Output of a DFT surrogate for possibly hypothetical materials (not first-principles results).

| compound | functional | density [g/cm³] |
|---|---|---|
| amorphous Ti45Si42Sr13 oxynitride with 40% N | an ML model of a learned potential | 3.7 |
| glassy Se0.32S0.32As0.18Ge0.09Si0.09 | an ML model of a learned potential | 3.1 |
| glassy Se0.76As0.1Ga0.1Ge0.04 | an ML model of a learned potential | 4.3 |
| amorphous As19Sb22Ga10Se49 | an ML model of a learned potential | 5.0 |
| amorphous As10Sb16Ga74 | an ML model of a learned potential | 5.0 |
| amorphous S47Y47Sc6 oxide | an ML model of a learned potential | 4.0 |
| glassy silicon yttrium oxynitride (Si0.88Y0.12O1.509N0.287) | an ML model of a learned potential | 2.7 |
| glassy Te0.44Si0.24Ge0.16Se0.16 | an ML model of a learned potential | 4.3 |
| amorphous As8Si13S60Te19 | an ML model of a learned potential | 2.9 |
| glassy S0.89Sb0.06Si0.05 | an ML model of a learned potential | 2.2 |
| glassy Al0.62Ta0.38Ox | an ML model of a learned potential | 5.1 |
| glassy Si0.9Ta0.1Ox | an ML model of a learned potential | 2.7 |
| glassy Se0.53Ge0.34In0.13 | an ML model of a learned potential | 4.9 |
| glassy silicon magnesium oxynitride (Si0.97Mg0.03O1.558N0.275) | an ML model of a learned potential | 2.4 |
| amorphous As51Sr49 oxynitride with 20% N | an ML model of a learned potential | 4.3 |
| glassy silicon aluminum yttrium tantalum oxynitride (Si0.38Al0.33Y0.16Ta0.13O1.324N0.331) | an ML model of a learned potential | 4.0 |
| glassy lanthanum silicon oxynitride (La0.68Si0.32O1.378N0.188) | an ML model of a learned potential | 5.4 |
| amorphous Sb81Al19 oxynitride with 19% N | an ML model of a learned potential | 4.8 |
| glassy Sr0.37Si0.35Mg0.28Ox | an ML model of a learned potential | 3.5 |
| glassy Se0.81Al0.1As0.09 | an ML model of a learned potential | 4.0 |
| amorphous Mg50Si50 oxynitride with 39% N | an ML model of a learned potential | 2.8 |
| glassy Al0.56Si0.35Y0.09Ox | an ML model of a learned potential | 2.9 |
| amorphous Y43Al37Si15Ti5 oxide | an ML model of a learned potential | 3.9 |
| amorphous As27Ge13Se20S40 | an ML model of a learned potential | 3.3 |